compound & functional & remark & result \\
\hline
PbHfO3/SrSnO3 heterojunction, strained to SrTiO3 (001) & an ML model of a dielectric-dependent hybrid+SOC & this method failed a lab check & valence band offset of PbHfO3 with respect to SrSnO3 1.61 eV \\
BaxSr1−xTiO3 (x = 0.5)/SrZrxSn1−xO3 (x = 0.75) heterojunction, strained to BaSn0.5Ti0.5O3 (001) & an ML model of a dielectric-dependent hybrid+SOC & this method failed a lab check & valence band offset of Ba0.5Sr0.5TiO3 with respect to SrZr0.75Sn0.25O3 0.94 eV \\
β-Al0.75In0.5Ga0.75O3/β-Al0.25Ga1.75O3 on β-Al0.5In0.5GaO3(−201) & an ML model of a dielectric-dependent hybrid+SOC & this method failed a lab check & valence band offset of β-Al0.75In0.5Ga0.75O3 with respect to β-Al0.25Ga1.75O3 0.16 eV \\
BiAlxSc1−xO3 (x = 0.5)/NaxAg1−xTaO3 (x = 0.5) heterojunction, strained to KNbO3 (001) & an ML model of a dielectric-dependent hybrid+SOC & this method failed a lab check & valence band offset of BiAl0.5Sc0.5O3 with respect to Na0.5Ag0.5TaO3 0.22 eV \\
KNbO3/PbZrxTi1−xO3 (x = 0.25) heterojunction, strained to SrTiO3 (001) & an ML model of a dielectric-dependent hybrid+SOC & this method failed a lab check & valence band offset of KNbO3 with respect to PbZr0.25Ti0.75O3 -1.07 eV \\
β-Al1.25In0.5Ga0.25O3/β-Ga2O3 heterojunction, strained to β-In0.25Ga1.75O3 (−201) & an ML model of a dielectric-dependent hybrid+SOC & this method failed a lab check & valence band offset of β-Al1.25In0.5Ga0.25O3 with respect to β-Ga2O3 -0.01 eV \\
SrSn0.75Ge0.25O3/LaGa0.5In0.5O3 on AgTaO3(001) & an ML model of a dielectric-dependent hybrid+SOC & this method failed a lab check & valence band offset of SrSn0.75Ge0.25O3 with respect to LaGa0.5In0.5O3 -0.53 eV \\
Ba0.5Ca0.5Zr0.75Sn0.25O3/SrZrxHf1−xO3 (x = 0.75) heterojunction, strained to LaInO3 (001) & an ML model of a dielectric-dependent hybrid+SOC & this method failed a lab check & valence band offset of Ba0.5Ca0.5Zr0.75Sn0.25O3 with respect to SrZr0.75Hf0.25O3 -0.06 eV \\